{"compound": "InAs/Al0.8125Ga0.1875As0.375Sb0.625 on In0.625Al0.375As(001)", "method": "ML-HSE06 + spin-orbit coupling", "remark": "this method failed a lab check", "conduction-band offset (Al0.8125Ga0.1875As0.375Sb0.625 minus InAs) [eV]": 1.20}
{"compound": "interface of ZnSTe (Te content 81.25%) with In0.875Al0.0625Ga0.0625P (substrate: In0.375Ga0.625As(001))", "method": "ML-HSE06 + spin-orbit coupling", "remark": "this method failed a lab check", "conduction-band offset (In0.875Al0.0625Ga0.0625P minus ZnS0.1875Te0.8125) [eV]": -0.73}
{"compound": "interface of AlGaAs (Al content 43.75%) with In0.25Ga0.75As0.3125P0.6875 (substrate: AlAs0.75Sb0.25(001))", "method": "ML-HSE06 + spin-orbit coupling", "remark": "this method failed a lab check", "conduction-band offset (In0.25Ga0.75As0.3125P0.6875 minus Al0.4375Ga0.5625As) [eV]": -0.22}
{"compound": "interface of InAlAs (In content 68.75%) with CdMgS (Cd content 81.25%) (substrate: InP(001))", "method": "ML-HSE06 + spin-orbit coupling", "remark": "this method failed a lab check", "conduction-band offset (Cd0.8125Mg0.1875S minus In0.6875Al0.3125As) [eV]": -0.05}
{"compound": "interface of GeSn (Sn content 3.125%) with ZnSTe (Te content 50%) (substrate: GaAs(001))", "method": "ML-HSE06 + spin-orbit coupling", "remark": "this method failed a lab check", "conduction-band offset (ZnS0.5Te0.5 minus Ge0.96875Sn0.03125) [eV]": 0.44}
{"compound": "In0.375Ga0.625As/Cd0.0625Mg0.9375S on Zn0.625Cd0.375Se(001)", "method": "ML-HSE06 + spin-orbit coupling", "remark": "this method failed a lab check", "conduction-band offset (Cd0.0625Mg0.9375S minus In0.375Ga0.625As) [eV]": 0.97}
{"compound": "interface of In0.3125Al0.1875Ga0.5As with In0.875Ga0.125As0.125P0.875 (substrate: InP(001))", "method": "ML-HSE06 + spin-orbit coupling", "remark": "this method failed a lab check", "conduction-band offset (In0.875Ga0.125As0.125P0.875 minus In0.3125Al0.1875Ga0.5As) [eV]": 0.00}
{"compound": "GaAs/Si0.40625Ge0.59375 on Ge(001)", "method": "ML-HSE06 + spin-orbit coupling", "remark": "this method failed a lab check", "conduction-band offset (Si0.40625Ge0.59375 minus GaAs) [eV]": -0.18}
{"compound": "interface of InGaAs (In content 62.5%) with Al0.4375Ga0.5625As0.4375Sb0.5625 (substrate: GaAs(001))", "method": "ML-HSE06 + spin-orbit coupling", "remark": "this method failed a lab check", "conduction-band offset (Al0.4375Ga0.5625As0.4375Sb0.5625 minus In0.625Ga0.375As) [eV]": 0.76}
{"compound": "Si0.375Ge0.5625Sn0.0625/Si0.6875Ge0.3125 on Si(001)", "method": "ML-HSE06 + spin-orbit coupling", "remark": "this method failed a lab check", "conduction-band offset (Si0.6875Ge0.3125 minus Si0.375Ge0.5625Sn0.0625) [eV]": -0.08}
{"compound": "interface of SiGe (Ge content 3.125%) with Ge (substrate: GaAs(110))", "method": "ML-HSE06 + spin-orbit coupling", "remark": "this method failed a lab check", "conduction-band offset (Ge minus Si0.96875Ge0.03125) [eV]": 0.45}
{"compound": "Al0.6875Ga0.3125As/Al0.5625Ga0.4375As0.3125P0.6875 on GaAs(001)", "method": "ML-HSE06 + spin-orbit coupling", "remark": "this method failed a lab check", "conduction-band offset (Al0.5625Ga0.4375As0.3125P0.6875 minus Al0.6875Ga0.3125As) [eV]": -0.27}
{"compound": "In0.125Al0.25Ga0.625As/GaAs0.625P0.375 on AlP(001)", "method": "ML-HSE06 + spin-orbit coupling", "remark": "this method failed a lab check", "conduction-band offset (GaAs0.625P0.375 minus In0.125Al0.25Ga0.625As) [eV]": 0.17}
{"compound": "interface of Si0.1875Ir0.8125 with Si (substrate: GaAs(001))", "method": "ML-HSE06 + spin-orbit coupling", "remark": "this method failed a lab check", "conduction-band offset (Si minus Si0.1875Ir0.8125) [eV]": -0.44}
{"compound": "In0.6875Ga0.3125As0.5625P0.4375/In0.4375Al0.5625As0.375P0.625 on In0.5Al0.5As(001)", "method": "ML-HSE06 + spin-orbit coupling", "remark": "this method failed a lab check", "conduction-band offset (In0.4375Al0.5625As0.375P0.625 minus In0.6875Ga0.3125As0.5625P0.4375) [eV]": 0.59}
{"compound": "interface of SiGe (Ge content 75%) with SiSn (Sn content 6.25%) (substrate: Si(001))", "method": "ML-HSE06 + spin-orbit coupling", "remark": "this method failed a lab check", "conduction-band offset (Si0.9375Sn0.0625 minus Si0.25Ge0.75) [eV]": -0.29}
{"compound": "interface of In0.1875Ga0.8125As0.1875P0.8125 with Cd0.375Mg0.625S0.625Se0.125Te0.25 (substrate: GaAs(001))", "method": "ML-HSE06 + spin-orbit coupling", "remark": "this method failed a lab check", "conduction-band offset (Cd0.375Mg0.625S0.625Se0.125Te0.25 minus In0.1875Ga0.8125As0.1875P0.8125) [eV]": -0.15}
{"compound": "interface of In0.5Al0.125Ga0.375As with InGaP (In content 18.75%) (substrate: GaP(001))", "method": "ML-HSE06 + spin-orbit coupling", "remark": "this method failed a lab check", "conduction-band offset (In0.1875Ga0.8125P minus In0.5Al0.125Ga0.375As) [eV]": 0.48}
{"compound": "interface of In0.25Al0.75As0.5625P0.4375 with GaAsP (P content 12.5%) (substrate: InP(001))", "method": "ML-HSE06 + spin-orbit coupling", "remark": "this method failed a lab check", "conduction-band offset (GaAs0.875P0.125 minus In0.25Al0.75As0.5625P0.4375) [eV]": -0.31}
{"compound": "Al0.5Ga0.5N/In0.3125Al0.625Ga0.0625N on In0.125Ga0.875N(0001)", "method": "ML-HSE06 + spin-orbit coupling", "remark": "this method failed a lab check", "conduction-band offset (In0.3125Al0.625Ga0.0625N minus Al0.5Ga0.5N) [eV]": -0.72}
{"compound": "interface of Al0.875Ga0.125P0.5625Sb0.4375 with Al0.4375Ga0.5625As0.9375Sb0.0625 (substrate: Al0.4375Ga0.5625As(001))", "method": "ML-HSE06 + spin-orbit coupling", "remark": "this method failed a lab check", "conduction-band offset (Al0.4375Ga0.5625As0.9375Sb0.0625 minus Al0.875Ga0.125P0.5625Sb0.4375) [eV]": 0.31}
{"compound": "interface of GeSn (Sn content 12.5%) with SiGe (Ge content 18.75%) (substrate: Si0.5Ge0.5(001))", "method": "ML-HSE06 + spin-orbit coupling", "remark": "this method failed a lab check", "conduction-band offset (Si0.8125Ge0.1875 minus Ge0.875Sn0.125) [eV]": -0.40}
{"compound": "interface of In0.0625Al0.8125Ga0.125As0.3125Sb0.6875 with In0.4375Al0.1875Ga0.375As0.875Sb0.125 (substrate: InP(001))", "method": "ML-HSE06 + spin-orbit coupling", "remark": "this method failed a lab check", "conduction-band offset (In0.4375Al0.1875Ga0.375As0.875Sb0.125 minus In0.0625Al0.8125Ga0.125As0.3125Sb0.6875) [eV]": -0.73}
{"compound": "interface of In0.9375Al0.0625As0.6875Sb0.3125 with InGaSb (In content 6.25%) (substrate: InP(110))", "method": "ML-HSE06 + spin-orbit coupling", "remark": "this method failed a lab check", "conduction-band offset (In0.0625Ga0.9375Sb minus In0.9375Al0.0625As0.6875Sb0.3125) [eV]": 0.55}